{"formula": "Ba4ZrCu2RuO11", "sg": "Fm-3m, #225", "xc": "ML-r2SCAN, without spin-orbit coupling, over all directions", "mean electron mass [electron masses]": 2.40}
{"formula": "CsK2Li2CuS18", "sg": "P-1, #2", "xc": "ML-r2SCAN+rVV10", "mean electron mass [electron masses]": 4.2}
{"formula": "Cs2PuCl4F2", "sg": "C2/m", "xc": "ML-r2SCAN+rVV10", "mean electron mass [electron masses]": 33}
{"formula": "CsBi(SO4)2", "sg": "R-3, #148", "xc": "ML-r2SCAN", "mean electron mass [electron masses]": 1.35}
{"formula": "C3H9AlCl3As", "sg": "P2_1/m, #11", "xc": "ML-r2SCAN+rVV10", "mean electron mass [electron masses]": 1.78}
{"formula": "Sm2PdO4", "sg": "P2_1/c, #14", "xc": "ML-r2SCAN", "mean electron mass [electron masses]": 1.74}
{"formula": "MgBPO", "sg": "Pbca, #61", "xc": "ML-HSE06 with spin-orbit coupling where it matters, over all directions", "mean electron mass [electron masses]": 0.51}
{"formula": "CdCrO4·H2O", "sg": "P2_1/c, #14", "xc": "ML-r2SCAN", "mean electron mass [electron masses]": 6.6}
{"formula": "BaScO2Cl", "sg": "Cmcm, #63", "xc": "ML-r2SCAN+U", "mean electron mass [electron masses]": 1.13}
{"formula": "C10H8N2O5", "sg": "Ima2, #46", "xc": "ML-r2SCAN+rVV10", "mean electron mass [electron masses]": 6.4}
{"formula": "SrFe3BSe6", "sg": "P-4, #81", "xc": "ML-r2SCAN+rVV10", "mean electron mass [electron masses]": 6.2}
{"formula": "Rb2Ga2As2O7", "sg": "P-3m1, #164", "xc": "ML-r2SCAN", "mean electron mass [electron masses]": 0.99}
{"formula": "La2CrO5", "sg": "Pnma, #62", "xc": "ML-r2SCAN+U", "mean electron mass [electron masses]": 11.8}
{"formula": "Ba2HgAs2", "sg": "Cmc2_1, #36", "xc": "ML-r2SCAN+rVV10", "mean electron mass [electron masses]": 0.124}
{"formula": "NaLiBa2Br6", "sg": "P1", "xc": "ML-r2SCAN+rVV10", "mean electron mass [electron masses]": 0.51}
{"formula": "C8H14Cl2Cu2N4S2", "sg": "P21/c", "xc": "ML-r2SCAN+rVV10", "mean electron mass [electron masses]": 7.9}
{"formula": "Mo4W8Se21O3", "sg": "P-1", "xc": "ML-r2SCAN+rVV10", "mean electron mass [electron masses]": 1.06}
{"formula": "K7AgBiTa7O24", "sg": "R3m, #160", "xc": "ML-r2SCAN", "mean electron mass [electron masses]": 0.60}
{"formula": "KYP4O12", "sg": "C2/c, #15", "xc": "ML-r2SCAN", "mean electron mass [electron masses]": 0.55}
{"formula": "Mg10Te8SeS", "sg": "R-3m", "xc": "ML-r2SCAN+rVV10", "mean electron mass [electron masses]": 0.32}
{"formula": "CuCrGeS4", "sg": "Imma", "xc": "ML-r2SCAN", "mean electron mass [electron masses]": 0.47}
{"formula": "K4Rb2WO6", "sg": "P2_1, #4", "xc": "ML-r2SCAN", "mean electron mass [electron masses]": 0.67}
{"formula": "Mg2Cd2Te3S", "sg": "P21", "xc": "ML-r2SCAN+rVV10", "mean electron mass [electron masses]": 0.185}
{"formula": "Sr3SbN", "sg": "C2/m, #12", "xc": "ML-r2SCAN+rVV10", "mean electron mass [electron masses]": 0.46}
{"formula": "orthorhombic Ba(H2PO4)2", "xc": "ML-r2SCAN", "mean electron mass [electron masses]": 0.51}
{"formula": "AgPO3", "sg": "Pnma, #62", "xc": "ML-r2SCAN", "mean electron mass [electron masses]": 0.54}
{"formula": "Rb3Cu6Ni4Sn2Br21", "sg": "P-1, #2", "xc": "ML-r2SCAN+rVV10", "mean electron mass [electron masses]": 8.4}
{"formula": "NaCo2TeO6", "sg": "R3", "xc": "ML-r2SCAN+rVV10", "mean electron mass [electron masses]": 4.1}
{"formula": "C2PN3Cl4", "sg": "Cmcm, #63", "xc": "ML-r2SCAN+rVV10", "mean electron mass [electron masses]": 5.1}
{"formula": "Po9Bi4P8S9", "sg": "P6_3, #173", "xc": "ML-r2SCAN+rVV10", "mean electron mass [electron masses]": 0.35}
{"formula": "SrSn2Te3", "sg": "P-3m1, #164", "xc": "ML-r2SCAN+rVV10", "mean electron mass [electron masses]": 0.228}
{"formula": "Fr2SnTeS2", "sg": "C2/m", "xc": "ML-r2SCAN, without spin-orbit coupling, over all directions", "mean electron mass [electron masses]": 0.51}